amorphous Ga57Er43 oxynitride with 7% N; ML-HSE06 hybrid DFT (remark: a learned potential made the glass); predicted band gap E<sub>g</sub> including band-tail states 4.04 eV
AgOsH5 (Cmcm); ML-r2SCAN meta-GGA; effective hole mass 0.71 m_0
Fe3Ir5Pt2O17 (P63/mmc), (0001) surface; ML-r2SCAN meta-GGA; work function φ 5.68 eV
orthorhombic Al<sub>2</sub>SiO<sub>5</sub> (100) (Cmc2<sub>1</sub>), from the bulk band edges; ML-r2SCAN meta-GGA; ionization potential 8.48 eV